Estimates for ideal, clean interfaces

NaCl-type GdSb(100) deposited on pyrite-type PdSb2(100)
functional: ML-r2SCAN+rVV10
work of separation per unit area: 1.4 J/m2

cubic Sr3SnO(110) deposited on NaCl-type LiI(110)
functional: ML-r2SCAN+rVV10
remark: this method failed a lab check: work of separation
work of separation per unit area: 0.6 J/m2

NaCl-type PaAs(100) deposited on layered hexagonal MgMoN2(10-12)
functional: ML-r2SCAN+rVV10
remark: this method failed a lab check: work of separation
work of separation per unit area: 2.2 J/m2

tetragonal CuAu(101) deposited on cubic Co2MnSi(110)
functional: ML-r2SCAN+rVV10
work of separation per unit area: 3 J/m2

P6/mmm LaCu2(10-11) on I41/a BaMoO4(101)
functional: ML-r2SCAN+rVV10
remark: this method failed a lab check: work of separation
work of separation per unit area: 1 J/m2

L12 Ni3Si(100) deposited on orthorhombic Ca2Sn(100)
functional: ML-r2SCAN+rVV10
remark: this method failed a lab check: work of separation
work of separation per unit area: 2.2 J/m2

ReO3-type ScF3(110) deposited on orthorhombic LaInO3(001)
functional: ML-r2SCAN+rVV10
work of separation per unit area: 1.8 J/m2

rhombohedral LiCoO2(10-14) deposited on orthorhombic ScAlN2(100) [wurtzite (11-20)]
functional: ML-r2SCAN+rVV10
work of separation per unit area: 1.6 J/m2

monoclinic Hf2Te(001) deposited on L12 TmIn3(110)
functional: ML-r2SCAN+rVV10
work of separation per unit area: 1.2 J/m2

body-centered cubic Nb(100) deposited on anti-ThCr2Si2-type Gd2BiO2(103)
functional: ML-r2SCAN+rVV10
work of separation per unit area: 2.7 J/m2

I4/mmm TiH2(101) on P63/mmc Ta4AlC3(0001)
functional: ML-r2SCAN+rVV10
work of separation per unit area: 4.2 J/m2

tetragonal CuBSe2(101) deposited on tetragonal Cu2ZnGeS4(001)
functional: ML-r2SCAN+rVV10
work of separation per unit area: 0.8 J/m2

monoclinic TaSe3(10-2) deposited on orthorhombic CsS(101)
functional: ML-r2SCAN+rVV10
remark: this method failed a lab check: work of separation
work of separation per unit area: 0.4 J/m2

monoclinic CuAl(11-2) deposited on cubic InAs(110)
functional: ML-r2SCAN+rVV10
remark: this method failed a lab check: work of separation
work of separation per unit area: 1.4 J/m2

Fe2P-type Pd2Si(0001) deposited on rhombohedral AgScO2(0001)
functional: ML-r2SCAN+rVV10
remark: this method failed a lab check: work of separation
work of separation per unit area: 2 J/m2

cubic GaP(111)A deposited on orthorhombic GeSe(100)
functional: ML-r2SCAN+rVV10
work of separation per unit area: 0.7 J/m2

cubic GaP(110) deposited on hexagonal PbI2(0001) [4H polytype]
functional: ML-r2SCAN+rVV10
work of separation per unit area: 0.2 J/m2

tetragonal BiOF(001) deposited on PbFCl-type LaSF(001)
functional: ML-r2SCAN+rVV10
work of separation per unit area: 0.4 J/m2

monoclinic Pt3Si(11-1) deposited on wurtzite-derived Mg2PN3(100)
functional: ML-r2SCAN+rVV10
remark: this method failed a lab check: work of separation
work of separation per unit area: 1.6 J/m2

I4/mmm ZrAl3(101) on Pm-3m TlBr(110)
functional: ML-r2SCAN+rVV10
remark: this method failed a lab check: work of separation
work of separation per unit area: 0.9 J/m2

cubic AuZn(100) deposited on trigonal Ta2C(01-11)
functional: ML-r2SCAN+rVV10
work of separation per unit area: 3.1 J/m2

D03 LaMg3(111) deposited on cubic TbHg(110)
functional: ML-r2SCAN+rVV10
work of separation per unit area: 1.9 J/m2

Ir(111) on Ta-ended Ta2N(0001) (ε-Fe2N structure)
functional: ML-r2SCAN+rVV10
remark: this method has passed no lab check, and failed one on pairs that react
interface separation energy: 6.8 J/m2

orthorhombic IrSi(011) deposited on face-centered cubic Pt(111)
functional: ML-r2SCAN+rVV10
work of separation per unit area: 3.7 J/m2